Estimates, from a fitted model

Columns: ML-estimated band-gap energy [eV]; ML-estimated highest zone-centre phonon frequency [cm⁻¹]; ML-estimated fusion temperature [kelvin]
PrBiCaS4 is 1.54 315 1500
BiGdO3 is 3.13 604 1700
LiMgV0.3P0.7O4 is 3.66 1117 1400
Sn3AsO5F is 2.72 809 1000
Ag2GeMgSe4 is 1.85 309 1100
BaHgTe2 is 1.08 150 1100
HClO3 is 7.82 2107 260
K2NaI0.18Cl2.82 is 7.53 196 900
Bi0.46In1.54Se2.68S0.32 is 1.23 262 1100
ErYO3 is 5.80 625 2500
AlB14N is 2.02 1259 2100
CsHf0.65W1.35O6 (Fd-3m, #227) is 3.51 991 1600
ZrS0.2Se1.8 is 1.07 294 1500
Sr3Cs2Cl8 is 7.49 222 1100
Ge0.96As0.04Se2 is 2.21 323 920
CuGdN3 is 1.30 1017 1200
Sr0.79Ca0.21CO3 is 6.59 1549 1300
KAg0.1Li0.9ZnS2 is 3.38 442 1200
TbCsSe4 is 1.69 253 1200
IrYO3 is 1.85 650 2000
Pb2Al3TmO8 is 4.22 906 1600
Tm2Na2Ti3O10 is 3.43 837 1900
CsGaBr4 is 4.68 269 620
In0.7Ga0.4As0.3P0.6 is 1.28 351 1100